Estimates, from a fitted model

# ML-estimated lattice part of the thermal conductivity [W/(m K)]; ML-estimated atomic volume [Å³]; ML-estimated bulk modulus [gigapascals]
CrGeSe3 | 3.65 22.2 41.0
EuSb2Pt2 (I4/mmm) | 1.73 22.2 95
NbAlRh2 | 7.3 14.67 219
Ba6ZrC2O4 | 1.41 23.6 58
AsCoTi (F-43m) | 19.2 14.16 163
Ba2GeTe2S2 | 0.70 31.7 30.3
ZnSiSb2 | 11.3 27.0 59
platinum sulfide (Pt3S5) | 44.4 17.97 58
GeBi3SbSe7 (P-3m1) | 0.67 27.0 45.0
LuNiP | 6.9 15.78 131
CuIn0.78Al0.22Te2 | 3.63 29.0 44.9
Ni6Ge0.5P2.5 | 2.66 11.35 189
Mg1.7Cd0.3P0.72Ir5B2 | 6.8 12.82 246
strontium cadmium antimonide (Sr2CdSb2) | 0.95 33.1 37.4
strontium bismuth antimonide (Sr2BiSb2) | 1.00 33.4 39.6
EuCd2Bi2 intermetallic | 1.30 30.8 36.7